Estimated by a model fitted to DFT

Crystal & Method & Remark & Result \\
\hline
Fm$\bar{3}$m MgS(100) covered by Fm$\bar{3}$m RbBr(100) & ML-r2SCAN+rVV10 & - & work of interfacial separation 0.23 J/m2 \\
Cmcm Nb2B3(010) on P6/mmm TiB2(10-11) & ML-r2SCAN+rVV10 & - & work of interfacial separation 4 J/m2 \\
Cmc2$_{1}$ Bi$_{2}$GeO$_{5}$(100) covered by Pnma ZrGe(010) & ML-r2SCAN+rVV10 & this method failed a lab check: work of separation & work of interfacial separation 2.59 J/m2 \\
PtSi(011) (MnP type) covered by Y(0001) & ML-r2SCAN+rVV10 & this method has passed no lab check, and failed one on pairs that react & work of separation (WoS) 3.49 J/m2 \\
Sr(001) on LaInO3(001) (orthorhombic perovskite structure) & ML-r2SCAN+rVV10 & this method failed a lab check: a work of adhesion's change between two substrates & work of separation (WoS) 1.82 J/m2 \\
Cc Cu2SiS3(010) on Fm-3m Rb2PbCl6(110) & ML-r2SCAN+rVV10 & - & work of interfacial separation 0.48 J/m2 \\
Pm-3m HoMg(110) on Pnma PdGe(111) & ML-r2SCAN+rVV10 & - & work of interfacial separation 2.94 J/m2 \\
Cmcm ScGe(111) covered by I4/mmm Pt$_{2}$Si(112) & ML-r2SCAN+rVV10 & - & work of interfacial separation 2.53 J/m2 \\
Pnnm Pd$_{2}$B(101) covered by P6$_{3}$/mmc Re(10$\bar{1}$1) & ML-r2SCAN+rVV10 & - & work of interfacial separation 4.76 J/m2 \\
Fm-3m SrO(100) on Pbca PdSe2(001) & ML-r2SCAN+rVV10 & - & work of interfacial separation 0.54 J/m2 \\
Cmcm NbB(001) covered by Cmcm FeAl$_{6}$(100) & ML-r2SCAN+rVV10 & - & work of interfacial separation 3.85 J/m2 \\
Pnma SrY$_{2}$O$_{4}$(100) covered by Im$\bar{3}$m Fe(111) & ML-r2SCAN+rVV10 & this method failed a lab check: work of separation & work of interfacial separation 0.93 J/m2 \\
Pnma Ir2Si(100) on Fd-3m Ge(100) & ML-r2SCAN+rVV10 & this method failed a lab check: work of separation & work of interfacial separation 4.09 J/m2 \\
I4/mcm CuAl2(110) on R-3m Bi2Te2Se(0001) & ML-r2SCAN+rVV10 & this method failed a lab check: work of separation & work of interfacial separation 0.55 J/m2 \\
R32 Ni$_{3}$Se$_{2}$(10$\bar{1}$1) covered by Pm$\bar{3}$m Ba$_{3}$SnO(100) & ML-r2SCAN+rVV10 & - & work of interfacial separation 1.6 J/m2 \\
Fd$\bar{3}$m LuRh$_{2}$(110) covered by P$\bar{3}$m1 ZrTe$_{2}$(0001) & ML-r2SCAN+rVV10 & - & work of interfacial separation 1.65 J/m2 \\